Machine-learning estimates, not calculations

When Fm-3m SrS(100) on R-3m KLaS2(0001) is calculated with surrogate r2SCAN+rVV10, the work of interfacial separation is 0.23 J m-2.
When Pm-3m TmTl(110) on Fd-3m YNi2(110) is calculated with surrogate r2SCAN+rVV10, the work of interfacial separation is 2.95 J m-2.
When Ca(111) on Mg-ended KMgF3(001) (cubic perovskite structure) is calculated with surrogate r2SCAN+rVV10 (remark: this method failed a lab check: a work of adhesion's change between two substrates), the work of separation (WoS) is 0.41 J m-2.
When NbB2(10-11) (P6/mmm) grown on RbCaF3(110) (Pm-3m) is calculated with surrogate r2SCAN+rVV10 (remark: this method failed a lab check: work of separation), the work of interfacial separation is 0.77 J m-2.
We ran surrogate r2SCAN+rVV10 on P21/m Nb2Se3(10-1) on P63/mmc Os(10-10) and found that its work of interfacial separation is 1.73 J m-2.
We ran surrogate r2SCAN+rVV10 on TiC(100) (Fm-3m) grown on ZnS(100) (F-43m) (remark: this method failed a lab check: work of separation) and found that its work of interfacial separation is 0.73 J m-2.
When Ga2O3(100) (C2/m) grown on PbS(110) (Fm-3m) is calculated with surrogate r2SCAN+rVV10, the work of interfacial separation is 0.65 J m-2.
We ran surrogate r2SCAN+rVV10 on Tb(10-11) (P63/mmc) grown on TiSi(001) (Pnma) and found that its work of interfacial separation is 3.07 J m-2.
We ran surrogate r2SCAN+rVV10 on ZrC(100) (Fm-3m) grown on CaSnO3(10-14) (R-3) (remark: this method failed a lab check: work of separation) and found that its work of interfacial separation is 1.5 J m-2.
We ran surrogate r2SCAN+rVV10 on Pd2Ge(10-10) (P-62m) grown on NaMgF3(101) (Pnma) (remark: this method failed a lab check: work of separation) and found that its work of interfacial separation is 0.54 J m-2.
When HfSi2(021) (Cmcm) grown on ThGe(100) (Fm-3m) is calculated with surrogate r2SCAN+rVV10, the work of interfacial separation is 1.83 J m-2.
When CaAg(111) (Cmcm) grown on KAuO2(001) (Pmmm) is calculated with surrogate r2SCAN+rVV10 (remark: this method failed a lab check: work of separation), the work of interfacial separation is 0.23 J m-2.